TiNbBAu (P4mm) by ML-r²SCAN => Poisson's ratio ν 0.339
NbPb2Se2 (R3m) by ML-r²SCAN+rVV10 => Poisson's ratio ν 0.340
ZnSb2F12 (P-1) by ML-r²SCAN+rVV10 => Poisson's ratio ν 0.219
Mg2Rh9Zn (P4/mmm) by ML-r²SCAN => Poisson's ratio ν 0.322
MoFeV2S2O11 (Pca21) by ML-r²SCAN+U => Poisson's ratio ν 0.297
Pd8Ge2Sb (C2/m) by ML-r²SCAN => Poisson's ratio ν 0.394
V2AgNaO4F4 (P2/c) by ML-r²SCAN => Poisson's ratio ν 0.326
Pt2ScTe7 (I4/mmm) by ML-r²SCAN => Poisson's ratio ν 0.312
Mg5Pr (P6/mmm) by ML-r²SCAN => Poisson's ratio ν 0.220
TcOsMg2O6 (R3) by ML-r²SCAN => Poisson's ratio ν 0.307
Ni4FeGe16 (C2/c) by ML-r²SCAN => Poisson's ratio ν 0.274
Zn3NiHf2 (Pmm2) by ML-r²SCAN => Poisson's ratio ν 0.291
Sr3NiSb2O9 (P-3m1) by ML-r²SCAN+U => Poisson's ratio ν 0.254
GaMgAg2Se4 (I-4) by ML-r²SCAN+rVV10 => Poisson's ratio ν 0.425
EuB4 (P4/mbm) by ML-r²SCAN => Poisson's ratio ν 0.137
Sc5Al3VSi8Ni15 (Fdd2) by ML-r²SCAN => Poisson's ratio ν 0.277
Ga4GeP2Se (I-42m) by ML-r²SCAN+rVV10 => Poisson's ratio ν 0.235
Pd2Ga2Hf (I4/mmm) by ML-r²SCAN => Poisson's ratio ν 0.376
Ir2Rh3Sr (Imma) by ML-r²SCAN => Poisson's ratio ν 0.306
Y6O5 (C2/m) by ML-r²SCAN => Poisson's ratio ν 0.267
GaPdHf2 (P4/mmm) by ML-r²SCAN => Poisson's ratio ν 0.382
AuMgSrBa2 (P4/mmm) by ML-r²SCAN => Poisson's ratio ν 0.284
AlPt3Fe2 (C2/m) by ML-r²SCAN => Poisson's ratio ν 0.337
Fe2AuTe4 (C2/m) by ML-r²SCAN+rVV10 => Poisson's ratio ν 0.334